Rough figures, taken from calculations and perturbed at random

According to approximate HSE06, the Ga(Si)-Sn(Si) complex in quartz (SiO2) (space group P3221) has a binding energy of the complex (energy released on pairing) for Ga(Si) (q = -1) + Sn(Si) (q = 0) ⇌ (Ga(Si)-Sn(Si)) (q = -1) of -0.01 eV. At the approximate HSE06 level, C on O's site next to Ca on Hf's site in monoclinic HfO2 (space group P21/c) (remark: the host may rearrange around C_O–Ca_Hf(+4); the host may rearrange around C_O(+6); C_O(+6) may not be converged; the host may rearrange around Ca_Hf(0)) shows a binding energy of the complex (energy released on pairing) for Fermi level at the host's own trapped hole's level of 1.4 eV. According to approximate HSE06, the Si(C)-Ti(Si) complex in 4H-SiC (space group P63mc) has a binding energy of the complex (energy released on pairing) for neutral pair from neutral constituents of 0.42 eV. According to approximate HSE06, P on C's site next to interstitial H in C (space group Fd-3m) (remark: P_C–H_i(+2) is lower with its parts further apart) has a binding energy of the complex (energy released on pairing) for P(C) (q = +1) + H(i) (q = +1) ⇌ (P(C)-H(i)) (q = +2) of -0.83 eV. At the approximate HSE06 level, the V(W)-V(W) complex in 2H-WS2 (space group P63/mmc) (remark: the host may rearrange around v_W–v_W(-1)) shows a binding energy of the complex (energy released on pairing) for V(W) (q = -1) + V(W) (q = 0) ⇌ (V(W)-V(W)) (q = -1) of 2.47 eV. According to approximate HSE06, the C(Si)-H(i) complex in β-Si3N4 has a binding energy of the complex (energy released on pairing) for neutral pair from neutral constituents of 2.18 eV. At the approximate HSE06 level, the Al(Mg)-V(Mg) complex in MgO (space group Fm-3m) shows a binding energy of the complex (energy released on pairing) for Fermi energy at the valence band edge of 0.03 eV. According to approximate HSE06, the Li(Ga)-Zn(Ga) complex in hexagonal GaN (remark: the host may rearrange around Li_Ga–Zn_Ga(0)) has a binding energy of the complex (energy released on pairing) for neutral pair from neutral constituents of 0.81 eV. At the approximate HSE06 level, the Mg(In)-Se(P) complex in cubic InP (space group F-43m) shows a binding energy of the complex (energy released on pairing) for Mg(In) (q = -1) + Se(P) (q = +1) ⇌ (Mg(In)-Se(P)) (q = 0) of 0.57 eV. At the approximate HSE06 level, the Si(Hf)-W(Hf) complex in HfZrO4 (space group Pc) (chemically ordered alloy) shows a binding energy of the complex (energy released on pairing) for Si(Hf) (q = 0) + W(Hf) (q = +2) ⇌ (Si(Hf)-W(Hf)) (q = +2) of 1.02 eV. At the approximate HSE06 level, the Al(La)-F(O) complex in hexagonal La2O3 (remark: a level of Al_La–F_O(-1) may be missing; a level of F_O(0) may be missing) shows a binding energy of the complex (energy released on pairing) for Al(La) (q = -1) + F(O) (q = 0) ⇌ (Al(La)-F(O)) (q = -1) of 0.28 eV. According to approximate HSE06, F on O's site next to Zn on Sn's site in rutile SnO2 (space group P42/mnm) has a binding energy of the complex (energy released on pairing) for neutral pair from neutral constituents of 3.34 eV. At the approximate HSE06 level, the Mg(Al)-V(Al) complex in theta-Al2O3 (remark: Mg_Al–v_Al can rearrange into a lower defect) shows a binding energy of the complex (energy released on pairing) for Mg(Al) (q = -1) + V(Al) (q = -1) ⇌ (Mg(Al)-V(Al)) (q = -2) of -0.63 eV. According to approximate HSE06, the Bi(Ge)-V(Ge) complex in α-Ge has a binding energy of the complex (energy released on pairing) for Fermi energy at mid-gap of 1.72 eV. According to approximate HSE06, the Na(Zn)-V(Zn) complex in zincite (ZnO) (remark: the host may rearrange around Na_Zn–v_Zn(0); a level of Na_Zn may be missing) has a binding energy of the complex (energy released on pairing) for Na(Zn) (q = -1) + V(Zn) (q = +1) ⇌ (Na(Zn)-V(Zn)) (q = 0) of 0.99 eV. According to approximate HSE06, the N(O)-V(O) complex in anatase (TiO2) (remark: N_O–v_O(+1) is lower with its parts further apart; a level of N_O–v_O may be missing) has a binding energy of the complex (energy released on pairing) for N(O) (q = -1) + V(O) (q = +2) ⇌ (N(O)-V(O)) (q = +1) of 0.26 eV. At the approximate HSE06 level, the Hf(Al)-Si(Al) complex in w-AlN shows a binding energy of the complex (energy released on pairing) for Hf(Al) (q = 0) + Si(Al) (q = +1) ⇌ (Hf(Al)-Si(Al)) (q = +1) of 0.16 eV. At the approximate HSE06 level, the Zr(Y)-H(i) complex in C-type Y2O3 shows a binding energy of the complex (energy released on pairing) for neutral pair from neutral constituents of 3.63 eV. At the approximate HSE06 level, the C(O)-F(O) complex in β-Ga2O3 (space group C2/m) (remark: the host may rearrange around C_O–F_O(+3); the host may rearrange around C_O(+2)) shows a binding energy of the complex (energy released on pairing) for C(O) (q = +2) + F(O) (q = +1) ⇌ (C(O)-F(O)) (q = +3) of -0.66 eV. According to approximate HSE06, the Si(In)-V(In) complex in CuAu-I ordered InGaAs2 (chemically ordered alloy) (remark: v_In can rearrange into a lower defect) has a binding energy of the complex (energy released on pairing) for neutral pair from neutral constituents of 0.84 eV. According to approximate HSE06, the N(O)-V(O) complex in monoclinic ZrO2 (space group P21/c) has a binding energy of the complex (energy released on pairing) for N(O) (q = -1) + V(O) (q = +1) ⇌ (N(O)-V(O)) (q = 0) of 0.35 eV. According to approximate HSE06, the Ga(As)-Si(As) complex in ZB GaAs has a binding energy of the complex (energy released on pairing) for Ga(As) (q = +1) + Si(As) (q = -1) + h⁺ ⇌ (Ga(As)-Si(As)) (q = +1) of 0.74 eV. According to approximate HSE06, the V(Ge)-F(i) complex in zinc-blende SiGe (chemically ordered alloy) (remark: v_Ge–F_i can rearrange into a lower defect; v_Ge(0) can rearrange into a lower defect; F_i can rearrange into a lower defect) has a binding energy of the complex (energy released on pairing) for V(Ge) (q = 0) + F(i) (q = -1) ⇌ (V(Ge)-F(i)) (q = -1) of 2.99 eV. At the approximate HSE06 level, the V(Zn)-V(Zn) complex in zinc-blende ZnS (remark: v_Zn–v_Zn(+1) can rearrange into a lower defect; the host may rearrange around v_Zn–v_Zn(+1); v_Zn–v_Zn can rearrange into a lower defect; the host may rearrange around v_Zn(+1)) shows a binding energy of the complex (energy released on pairing) for V(Zn) (q = 0) + V(Zn) (q = +1) ⇌ (V(Zn)-V(Zn)) (q = +1) of 1.06 eV.